A fitted model's guesses for materials that may not exist:

| formula | space group | method | electron effective mass [m_0] |
|---|---|---|---|
| Sr<sub>12</sub>Br<sub>20</sub>ClF<sub>3</sub> | Pc | ML-r²SCAN+rVV10 | 0.41 |
| TaSrO<sub>2</sub>As | Pmc2<sub>1</sub> | ML-DFT (r2SCAN) | 0.50 |
| niobium oxide Nb<sub>2</sub>O<sub>5</sub> | P4<sub>1</sub>2<sub>1</sub>2 | ML-DFT (r2SCAN) | 1.72 |
| potassium lithium gallium sulfide K<sub>2</sub>Li<sub>3</sub>GaS<sub>4</sub> | Ibam | ML-DFT (r2SCAN) | 0.52 |
| Zn<sub>2</sub>Al<sub>4</sub>Si<sub>5</sub>O<sub>18</sub> | I4<sub>1</sub>/a | ML-DFT (r2SCAN) | 0.49 |
| ordered Na<sub>2</sub>Sn<sub>0.5</sub>Ge<sub>0.5</sub>S<sub>3</sub> | Cm | ML-r²SCAN+rVV10 | 0.76 |
| CoSnBr4 | C2/c | ML-r²SCAN+U | 8.3 |
| barium hafnium telluride Ba<sub>2</sub>HfTe<sub>4</sub> | Pbam | ML-r²SCAN+rVV10 | 0.52 |
| C<sub>8</sub>H<sub>12</sub>Cl<sub>2</sub>Te | C2/c | ML-r²SCAN+rVV10 | 2.57 |
| bismuth copper oxide BiCu<sub>7</sub>O<sub>12</sub> | Im-3 | ML-r²SCAN+U | 1.88 |
| RuMgLaBaO<sub>6</sub> | R3 | ML-DFT (r2SCAN) | 2.61 |
| Mg<sub>2</sub>BaRb<sub>2</sub>H<sub>2</sub>F<sub>6</sub> | P2<sub>1</sub>/c | ML-DFT (r2SCAN) | 1.13 |
| Sr6LiGe3As4N5 | P-1 | ML-DFT (r2SCAN) | 0.59 |
| Zn<sub>2</sub>V<sub>4</sub>NbNaO<sub>11</sub> | P2<sub>1</sub>/c | ML-HSE06 with spin-orbit coupling where it matters, over all directions | 8.3 |
| W<sub>3</sub>Sr<sub>2</sub>Ba<sub>4</sub>S<sub>3</sub>O<sub>12</sub> | C2 | ML-r²SCAN, without spin-orbit coupling, over all directions | 2.06 |
| lithium holmium beryllium hydride LiHoBe<sub>2</sub>H<sub>8</sub> | P-3 | ML-DFT (r2SCAN) | 1.08 |
| C<sub>5</sub>H<sub>11</sub>PN<sub>2</sub>F<sub>4</sub> | P-1 | ML-r²SCAN+rVV10 | 4.1 |
| C<sub>38</sub>H<sub>34</sub>Br<sub>2</sub>As<sub>2</sub>Pd | P-1 | ML-r²SCAN+rVV10 | 8.4 |
| NiTeO<sub>3</sub> | Pnma | ML-r²SCAN+U | 2.73 |
| CsSn<sub>2</sub>H<sub>4</sub>C<sub>14</sub>Br<sub>15</sub> | R3 | ML-r²SCAN+rVV10 | 1.07 |
| zinc aluminum molybdenum oxide ZnAlMoO<sub>4</sub> | P-4m2 | ML-DFT (r2SCAN) | 0.42 |
| FeKBrO<sub>6</sub> | P312 | ML-DFT (r2SCAN) | 4.9 |
| SrAs<sub>3</sub>H<sub>17</sub>C<sub>15</sub>O<sub>4</sub> | R3 | ML-r²SCAN+rVV10 | 3.6 |
| Cr<sub>4</sub>TaCa<sub>2</sub>P<sub>3</sub>O<sub>16</sub> | P-1 | ML-r²SCAN+U | 12.4 |